tetragonal K4Ni3F10 [I4/mmm] was studied in ML-HSE06, where its predicted band gap equals 6.31 eV.
tetragonal Ba2HgSe2 [P4/nmm] was studied in ML-HSE06, where its predicted band gap equals 1.30 eV.
Within ML-DD-r²SCANH with spin-orbit coupling, Zn4In2As3I5 [Cmm2] is found to have a predicted band gap of 2.04 eV.
Within an ML model of an optimally tuned hybrid with spin-orbit coupling, cubic HgSn3Se4 [P-43m] is found to have a predicted band gap of 0.88 eV.
rhombohedral ScSeCl [R3m] was studied in ML-HSE06+D3, where its predicted band gap equals 2.63 eV.
Within ML-HSE06, orthorhombic Mg3ZrP2S4N4 [Ccc2] is found to have a predicted band gap of 2.82 eV.
orthorhombic Cu2GeO5 [Cmmm] was studied in ML-GW (G0W0@r²SCAN), where its predicted band gap equals 1.01 eV.
monoclinic Cu2V2TeSe3 [P21] was studied in ML-HSE06, where its predicted band gap equals 0.90 eV.
Within ML-HSE06, orthorhombic Ni3MoO4(TeO3)2 [P212121] is found to have a predicted band gap of 4.06 eV.
monoclinic NaBaAlO3 [C2/c] was studied in ML-GW (G0W0@r²SCAN), where its predicted band gap equals 6.28 eV.
Within ML-HSE06, tetragonal La2RhH6 [I4/mmm] is found to have a predicted band gap of 0.00 eV.
Within ML-HSE06, trigonal LaSc(PO4)2 [P-3] is found to have a predicted band gap of 6.49 eV.
Within ML-HSE06, Al6Te3Se8 [Pnma] is found to have a predicted band gap of 2.17 eV.
rhombohedral Sr7CdRh12S24Se2 [R3m] was studied in ML-HSE06, where its predicted band gap equals 1.71 eV.
Within ML-HSE06, Ca2Nb2O7 [C2/m] is found to have a predicted band gap of 5.84 eV.
Within ML-HSE06, cubic K9LiBi6O20 [Fm-3m] is found to have a predicted band gap of 1.48 eV.